Output of a DFT surrogate for known or invented materials.

crystal; symmetry; functional; electron band mass [m0]
BaAgO₂Br; No. 63; ML-DFT-r2SCAN; 1.7
Ca₂MgPuN₄; No. 31; ML-DFT-r2SCAN; 5
Ba₂TiO₃(O₂); No. 19; ML-DFT-r2SCAN; 6
NaLi₃Be₂F₈; No. 51; ML-DFT-r2SCAN; 0.7